Machine-learning estimates, not calculations

According to estimated HSE06, the nearest-neighbour pair of Lu on the Zn sublattice and the Ga_O substitutional defect in wurtzite ZnO has a pair binding energy (Ga_O(-1) + Lu_Zn(+1) → Ga_O–Lu_Zn(0)) of 0.72 eV.

At the ML-predicted HSE06 level, Ti substituting for Hf directly beside Ca occupying one Hf site in HfZrO4 (Pc) (an ordered alloy) (remark: shallow levels aren't counted) shows a transition level above valence band (0/-2) of 1.23 eV.

According to ML-estimated HSE06, Na at a site normally held by C and the Si-on-C substitution side by side in diamond (C) (remark: shallow levels aren't counted) has a transition level below conduction band (+1/0) of 3.88 eV.

At the ML-predicted HSE06 level, Ag occupying one Ga site in the first coordination shell of Sc occupying one Ga site in zinc-blende GaP shows a binding energy associated with Ag_Ga(-1) + Sc_Ga(0) → Ag_Ga–Sc_Ga(-1) of 0.08 eV.